Estimates, from a fitted model

Columns: ML-estimated band gap [electron-volts]; ML-estimated highest zone-centre phonon frequency [cm^-1]
RbCo2Cl5: 3.46 332
Bi<sub>1.75</sub>Sb<sub>0.25</sub>Te<sub>1.9</sub>Se<sub>1.1</sub>: 0.25 158
CuGaP<sub>2</sub>Se<sub>6</sub>: 1.74 465
Li2Al2GeO6 [Cc]: 6.32 897
KBi<sub>2</sub>O<sub>4</sub>: 2.13 606
CsO4SbTi [Imma]: 3.05 866
Ag<sub>8</sub>Ge<sub>0.94</sub>Sn<sub>0.06</sub>S<sub>6</sub>: 1.21 374
Cs<sub>0.04</sub>K<sub>1.96</sub>Pb<sub>3</sub>C<sub>3</sub>O<sub>9</sub>F<sub>2</sub>: 4.34 1449
KTbSiS<sub>4</sub>: 3.54 538
KGaS<sub>2</sub>: 3.65 394
CsGdCaSe3 [Cmcm]: 3.13 220
Y<sub>6</sub>Mg(GeSe<sub>7</sub>)<sub>2</sub>: 1.87 298
CuIn<sub>0.5</sub>Al<sub>0.5</sub>Te<sub>2</sub>: 1.45 311
LiSrPO<sub>4</sub>: 7.70 1122
KTlTe0.05S0.95: 1.76 249
Cs<sub>1.5</sub>Rb<sub>0.5</sub>PdBr<sub>6</sub>: 1.51 260